Surrogate-model predictions

formula  symmetry  system  functional  result
α-quartz SiO2  -  Sr-on-Si substitution paired with an interstitial Li atom at nearest-neighbour distance  ML-estimated HSE06  fixed-charge binding energy for Sr_Si(0) + Li_i(+1) → Sr_Si–Li_i(+1) 1.22 eV
CaF2  Fm-3m  Li on Ca's site next to interstitial Na  surrogate HSE06  complex binding energy, Li_Ca(0) + Na_i(+1) → Li_Ca–Na_i(+1) 0.68 eV
zinc-blende InP  -  complex of substitutional sulfur on the phosphorus sublattice and tantalum replacing an indium atom  estimated HSE06  binding energy (positive if they attract) (S_P(+1) + Ta_In(0) → S_P–Ta_In(+1)) 0.32 eV
zircon, ZrSiO4  -  first-neighbour pair formed by La on the Zr sublattice and the Be_i defect  ML-HSE06  binding energy for all-neutral constituents 4.49 eV